According to ML-r2SCAN+rVV10, Ba3CaCe3ThAs8 [R-3m] (temperature: 300) has an isotope-pure κ_ph at T = 300 K, averaged over directions (BTE, r2SCAN) of 5.2 W/(m K).
At the ML-HSE06 with spin–orbit coupling level, the interface of InAs with In₀.₁₈₇₅Al₀.₈₁₂₅As₀.₄₃₇₅Sb₀.₅₆₂₅, coherently strained to (001)-oriented ZnTe (remark: this method failed a lab check) shows a conduction-band edge of In₀.₁₈₇₅Al₀.₈₁₂₅As₀.₄₃₇₅Sb₀.₅₆₂₅ above that of InAs of 1.28 eV.
At the ML-RPBE level, the (11-20) surface of Fe3Pd5Sn2 [R-3m] shows a RPBE ΔE_ads(*O) of -0.02 eV.
According to ML-r2SCAN+rVV10, a-Ta–Ba–Ti–W–O (16.8 at.% Ta, 8.1 at.% Ba, 4.5 at.% Ti, 2.9 at.% W and 67.7 at.% O) (remark: a learned potential made the glass) has an E-modulus of 66 GPa.
According to an ML model of the study of a defect (r2SCAN, against HSE06's band edges), Zr_V in VHgLiO₄ [P4̄2₁m] (remark: further charges may be stable) has a defect formation energy E_f (E_F at midgap, most favorable chemical potentials) of 2.37 eV.
At the ML-r²SCAN level, a (111)-oriented surface of Al₃Mn₄Cr [P4/mmm] shows a workfunction of 4.25 eV.
According to ML-r²SCAN, Ca₁₀P₆O₂₄S [P3̄] (remark: without LO-TO splitting) has an ω_max(Γ) of 1133 cm⁻¹.
At the ML-r²SCAN level, Nb₄NiTe₂PdRu₅ [P6₃mc] shows a shear modulus G of 66 GPa.
According to ML-HSE06 with spin–orbit coupling, the interface of InₓAl₁₋ₓAs (x = 0.9375) with InSb, coherently strained to (001)-oriented GaSb (remark: this method failed a lab check) has a conduction-band edge of InSb above that of In₀.₉₃₇₅Al₀.₀₆₂₅As of 0.68 eV.
According to an ML model of a dielectric-dependent hybrid with spin–orbit coupling, the interface of LaScO₃ with Sr₀.₅Ca₀.₅Zr₀.₇₅Ti₀.₂₅O₃, coherently strained to (001)-oriented PbZr₀.₇₅Ti₀.₂₅O₃ (remark: this method failed a lab check) has a valence-band edge of LaScO₃ above that of Sr₀.₅Ca₀.₅Zr₀.₇₅Ti₀.₂₅O₃ of 0.31 eV.
According to ML-r²SCAN, a (112)-oriented surface of W₂LiLaO₈ [Immm] (from the bulk band edges) has an ionization potential (IP) of 7.74 eV.
According to ML-r²SCAN, a-Ti–Ta–O (21.2 at.% Ti, 10.4 at.% Ta and 68.4 at.% O) (remark: a learned potential made the glass) has an ε_s of 26.2.
At the ML-r²SCAN level, RhScO₃ [P6₃/mmc] shows a hole effective mass m_p* of 2.58 m_e.
At the ML-r²SCAN level, a (331)-oriented surface of LaGaCo₂ [Fm3̄m] shows a surface energy γ of 0.75 J m-2.
At the ML-r2SCAN with HSE06 band edges level, the YGe–6H-SiC(0001) interface (remark: this method failed a lab check) shows an electron barrier height of 0.92 eV.
At the ML-r²SCAN level, Ta₂Ca₄O₉ [P3̄c1] shows a static dielectric constant κ of 12.8.
At the ML-r2SCAN+rVV10 level, Fm-3m Al(111) on P-1 HfZrO4(110) [baddeleyite (110)] (remark: this method failed a lab check) shows an interface separation energy of 1.19 J m-2.
At the ML-HSE06 level, amorphous Sb95Y5 oxide (remark: a learned potential made the glass) shows a predicted energy gap including band tails of 3.44 eV.
At the ML-r2SCAN+rVV10 level, monolayer Bi2Se3 on Sb(01-12) shows a work of separation without relaxation of 0.34 J m-2.
According to ML-r²SCAN, Co₂GaScCa₄O₁₀ [C2/c] has a ΔE_f of -2.62 eV atom⁻¹.
According to ML-r²SCAN, Cs2RbCo(CN)6 [P21/c] has a shear modulus G of 5.6 GPa.
At the ML-r²SCAN level, MgPN [P4/nmm] shows an electrical resistivity at 300 K of 22.8 μΩ cm.
At the ML-r²SCAN level, a BiLa electrode on a-Al₂O₃ (remark: a learned potential made the glass; this method failed a lab check) shows an effective work function of 3.36 eV.
According to ML-r²SCAN, BiTlKF₆ [Pc] has a CBM effective mass of 3.1 m_e.
According to an ML model of a learned potential, a-Ge–Ta–O (17.1 at.% Ge, 14 at.% Ta and 69 at.% O) has a mass per unit volume of 4.87 g/cm³.
According to ML-r²SCAN, AuLi₂Sb [F4̄3m] has a shear modulus G of 23.5 GPa.
According to ML-r²SCAN, BeLuRbF₆ [P2₁/m] has a ΔE_f of -3.85 eV atom⁻¹.
According to ML-HSE06, the (001) surface of ZnCoCuP2O8 [Cmcm] (from the bulk band edges) has an ionization potential (IP) of 7.27 eV.
According to ML-DD-RSH-CAM, a vanadium atom occupying a calcium lattice site in Au₂CaO₄ [I4₁/a] (remark: further charges may be stable) has a (+1/0) thermodynamic transition level above the valence band edge of 2.05 eV.
At the ML-HSE06 level, SrFO₃ [P2₁/c] shows a high-frequency relative permittivity of 2.43.
At the ML model of the study of a defect (r2SCAN, against HSE06's band edges) level, Naᵢ in Sn₂Li₂Te₃ [R3̄m] (remark: further charges may be stable) shows a defect formation energy E_f (E_F at midgap, most favorable chemical potentials) of 1.30 eV.
According to ML-r²SCAN, a-Ge–Al–Hf–O (25.3 at.% Ge, 5.1 at.% Al, 3.8 at.% Hf and 65.8 at.% O) (remark: a learned potential made the glass) has an ε_s of 7.49.